Estimates for ideal, clean interfaces

## Pm-3n Mo3Si(110) on P4/nmm LaCuOSe(100)
surrogate r2SCAN+rVV10 results
remark: this method failed a lab check: work of separation
work of separation: 2.3 J/m²

## cubic PtIn2 (111) on monoclinic TiO (20-1)
surrogate r2SCAN+rVV10 results
work of separation: 1.72 J/m²

## hexagonal Co (0001) on orthorhombic SiS2 (100)
surrogate r2SCAN+rVV10 results
remark: this method failed a lab check: work of separation
work of separation: 1.3 J/m²

## tetragonal CuMnAs (100) on trigonal SrZn2As2 (0001)
surrogate r2SCAN+rVV10 results
remark: this method failed a lab check: work of separation
work of separation: 1.35 J/m²

## hexagonal TaB2 (10-11) on monoclinic CaGa4O7 (20-1)
surrogate r2SCAN+rVV10 results
remark: this method failed a lab check: work of separation
work of separation: 1.25 J/m²

## Cmcm Ta3N5(110) on P-3m1 Cs2PtC2(10-10)
surrogate r2SCAN+rVV10 results
work of separation: 0.83 J/m²

## tetragonal ScPO4 (110) on rhombohedral Ga2O3 (01-12)
surrogate r2SCAN+rVV10 results
work of separation: 0.82 J/m²

## tetragonal AgAlS2 (101) on cubic ScF3 (110)
surrogate r2SCAN+rVV10 results
work of separation: 1.04 J/m²

## P42/mnm IrO2(100) on Fm-3m Ir2P(110)
surrogate r2SCAN+rVV10 results
work of separation: 2.57 J/m²

## FeB-structured ZrSi (210) covered by Rh (111)
surrogate r2SCAN+rVV10 results
remark: this method has passed no lab check, and failed one on pairs that react
work of separation: 4.38 J/m²

## orthorhombic ScGe (001) on tetragonal Ti3Ge (101)
surrogate r2SCAN+rVV10 results
work of separation: 2.72 J/m²

## tetragonal K2MgH4 (001) on rhombohedral NaTmS2 (10-14)
surrogate r2SCAN+rVV10 results
work of separation: 0.61 J/m²